Surrogate-model predictions

Q: What does ML-r2SCAN+rVV10 give for pentatitanium trisilicide (10-10) on a Sr3SiO(010) substrate (remark: this method failed a lab check: work of separation)?
A: The work of separation per unit area is 1.62 J/m².

Q: What does ML-r2SCAN+rVV10 give for thallium chloride (100) on a cesium lead fluoride (100) substrate?
A: The work of separation per unit area is 0.29 J/m².

Q: What does ML-r2SCAN+rVV10 give for niobium(100) on a hexagonal lanthanum(0001) substrate?
A: The work of separation per unit area is 2.73 J/m².

Q: What does ML-r2SCAN+rVV10 give for PtSb(10-10) on a cadmium diarsenide (110) substrate (remark: this method failed a lab check: work of separation)?
A: The work of separation per unit area is 0.87 J/m².

Q: What does ML-r2SCAN+rVV10 give for vanadium(110) on a ScAlN2(110) [wurtzite (10-10)] substrate (remark: this method failed a lab check: work of separation)?
A: The work of separation per unit area is 2.78 J/m².

Q: What does ML-r2SCAN+rVV10 give for cobalt digermanide (201) on a PdHg(110) substrate?
A: The work of separation per unit area is 2.01 J/m².

Task: estimate the ML-r2SCAN+rVV10 result for a titanium(0001) coating on BaO-ended barium titanate (001) (remark: this method failed a lab check: a work of adhesion's change between two substrates).
Answer: interface separation energy 1.4 J/m²

Task: estimate the ML-r2SCAN+rVV10 result for body-centered cubic tungsten(110) on a nickel monoaluminide (110) substrate.
Answer: work of separation per unit area 4.57 J/m²

Q: What does ML-r2SCAN+rVV10 give for a tungsten(110) coating on V-ended vanadium diboride (0001) (remark: this method has passed no lab check, and failed one on pairs that react)?
A: The interface separation energy is 6.4 J/m².

Q: What does ML-r2SCAN+rVV10 give for lead(110) on a rhodium(III) sulfide (010) substrate (remark: this method failed a lab check: work of separation)?
A: The work of separation per unit area is 1.52 J/m².

Task: estimate the ML-r2SCAN+rVV10 result for chromium monoboride (010) on a zinc aluminum selenide (001) substrate (remark: this method failed a lab check: work of separation).
Answer: work of separation per unit area 1.95 J/m²

Task: estimate the ML-r2SCAN+rVV10 result for molybdenum disilicide (101) on a calcium sulfate (100) substrate (remark: this method failed a lab check: work of separation).
Answer: work of separation per unit area 0.43 J/m²

Q: What does ML-r2SCAN+rVV10 give for a titanium nitride (001) coating on N-ended ditantalum nitride (11−21) (remark: this method has passed no lab check, and failed one on pairs that react)?
A: The interface separation energy is 1.68 J/m².

Q: What does ML-r2SCAN+rVV10 give for I41/amd Sn(101) on P-1 In4Sn3O12(001) (remark: this method failed a lab check: work of separation)?
A: The work of separation per unit area is 1.17 J/m².

Q: What does ML-r2SCAN+rVV10 give for scandium nitride (100) on a strontium indate (001) substrate?
A: The work of separation per unit area is 2.17 J/m².

Task: estimate the ML-r2SCAN+rVV10 result for TmIn3(110) on a gold(III) oxide (010) substrate (remark: this method failed a lab check: work of separation).
Answer: work of separation per unit area 4.14 J/m²

Q: What does ML-r2SCAN+rVV10 give for SrGa4(103) on a monoclinic gallium oxide (100) substrate (remark: this method failed a lab check: work of separation)?
A: The work of separation per unit area is 0.61 J/m².

Task: estimate the ML-r2SCAN+rVV10 result for tetragonal molybdenum dioxide (101) on a molybdenum monocarbide (11-20) substrate.
Answer: work of separation per unit area 3.65 J/m²

Task: estimate the ML-r2SCAN+rVV10 result for P21/m ZrTe3(10-1) on Pnma GeSe(001) (remark: this method failed a lab check: work of separation).
Answer: work of separation per unit area 0.53 J/m²

Task: estimate the ML-r2SCAN+rVV10 result for bismuth oxysulfide (110) on an yttrium oxyfluoride (0001) substrate.
Answer: work of separation per unit area 0.29 J/m²

Q: What does ML-r2SCAN+rVV10 give for FeAl3Si2(001) on a thulium(0001) substrate?
A: The work of separation per unit area is 3.28 J/m².

Q: What does ML-r2SCAN+rVV10 give for yttrium fluoride (010) on a magnesium germanide (110) substrate?
A: The work of separation per unit area is 0.91 J/m².

Q: What does ML-r2SCAN+rVV10 give for Mo5Ge3(110) on a ScNi2(110) substrate?
A: The work of separation per unit area is 4.24 J/m².

Task: estimate the ML-r2SCAN+rVV10 result for dysprosium dihydride (111) on a nickel diantimonide (010) substrate.
Answer: work of separation per unit area 1.46 J/m²